Properties predicted by machine learning

ML-r2SCAN meta-GGA run on a-HfAlTaOx (Hf:Al:Ta = 54:36:10) (remark: a learned potential made the glass) finished: static dielectric constant = 15.6
ML-r2SCAN meta-GGA run on a-Ge–Se–S (21 at.% Ge, 51 at.% Se and 28 at.% S) (remark: a learned potential made the glass) finished: static dielectric constant = 6.61
ML-r2SCAN meta-GGA run on a-Y-Si-O-N (cation ratio Y:Si = 52:48, N/(N+O) = 0.65) (remark: a learned potential made the glass) finished: static dielectric constant = 15.7
ML-r2SCAN meta-GGA run on a-ZrWBOx (Zr:W:B = 39:36:25) (remark: a learned potential made the glass) finished: static dielectric constant = 11.6
ML-r2SCAN meta-GGA run on a-KSrOx (K:Sr = 68:32) (remark: a learned potential made the glass) finished: static dielectric constant = 11.5
ML-r2SCAN meta-GGA run on a-Ta–C–N–H (67 at.% Ta, 5 at.% C, 5 at.% N and 23 at.% H, density 2.010 g/cm³) (remark: a learned potential made the glass) finished: static dielectric constant = 17.1
ML-r2SCAN meta-GGA run on a-AlSiWYOx (Al:Si:W:Y = 54:20:20:6) (remark: a learned potential made the glass) finished: static dielectric constant = 7.8
ML-r2SCAN meta-GGA run on a-Si–Te–Se (46 at.% Si, 41 at.% Te and 13 at.% Se) (remark: a learned potential made the glass) finished: static dielectric constant = 10.0
ML-r2SCAN meta-GGA run on a-Ni–N–H (66 at.% Ni, 8 at.% N and 26 at.% H, density 2.330 g/cm³) (remark: a learned potential made the glass) finished: static dielectric constant = 15.3
ML-r2SCAN meta-GGA run on amorphous Si42B23Al20Zr15 oxide (remark: a learned potential made the glass) finished: static dielectric constant = 5.95
ML-r2SCAN meta-GGA run on amorphous Al44Hf43Y13 oxide (remark: a learned potential made the glass) finished: static dielectric constant = 14.7
ML-r2SCAN meta-GGA run on amorphous Y52Zr32La16 oxide (remark: a learned potential made the glass) finished: static dielectric constant = 21.4
ML-r2SCAN meta-GGA run on amorphous silicon potassium oxide (K/(Si+K) = 0.16) (remark: a learned potential made the glass) finished: static dielectric constant = 4.82
ML-r2SCAN meta-GGA run on a-LaZrInOx (La:Zr:In = 35:35:30) (remark: a learned potential made the glass) finished: static dielectric constant = 22.0
ML-r2SCAN meta-GGA run on amorphous In66Ge22Si7W5 oxide (remark: a learned potential made the glass) finished: static dielectric constant = 13.6
ML-r2SCAN meta-GGA run on a-SiNaPAlOx (Si:Na:P:Al = 63:21:11:5) (remark: a learned potential made the glass) finished: static dielectric constant = 4.86